Compound; Space group; Functional; Formation energy per atom [eV atom⁻¹]
C18H20N4O4; P1; ML-r2SCAN+rVV10; -0.19